Surrogate-model predictions

CZTS(100) deposited on silver chloride (100) by ML-predicted r2SCAN+rVV10 -> work of separation 0.64 J/m²
R-3m YOF(0001) on F-43m BeSe(110) by ML-predicted r2SCAN+rVV10 -> work of separation 0.52 J/m²
aluminum(111) deposited on Co₂Al₉(011) by ML-predicted r2SCAN+rVV10 -> work of separation 2.18 J/m²
P4/mmm CoPt(001) on P63/mmc NiAs(10-11) by ML-predicted r2SCAN+rVV10 -> work of separation 4.26 J/m²
indium nitride (112̄0) deposited on YCuO₂(112̄0) by ML-predicted r2SCAN+rVV10 -> work of separation 1.5 J/m²
AuSn(101̄0) deposited on thallium(0001) by ML-predicted r2SCAN+rVV10 -> work of separation 1.04 J/m²
tantalum nitride (112̄0) [P6̄m2] deposited on niobium(100) by ML-predicted r2SCAN+rVV10 -> work of separation 3.99 J/m²
I4/mcm Ta2B(001) on F-43m NbFeSb(100) by ML-predicted r2SCAN+rVV10 (remark: this method failed a lab check: work of separation) -> work of separation 4.11 J/m²
AlO₂H(100) deposited on gallium fluoride (112̄0) by ML-predicted r2SCAN+rVV10 -> work of separation 1.72 J/m²
ruthenium(101̄1) deposited on BaMg₂Bi₂(101̄1) by ML-predicted r2SCAN+rVV10 (remark: this method failed a lab check: work of separation) -> work of separation 1.94 J/m²
niobium carbide (100) deposited on InGaP₂(001) [zincblende (100)] by ML-predicted r2SCAN+rVV10 (remark: this method failed a lab check: work of separation) -> work of separation 0.88 J/m²
lithium(110) deposited on K-terminated cubic perovskite-structured potassium magnesium fluoride (001) by ML-predicted r2SCAN+rVV10 (remark: this method failed a lab check: a work of adhesion's change between two substrates) -> work of separation 0.48 J/m²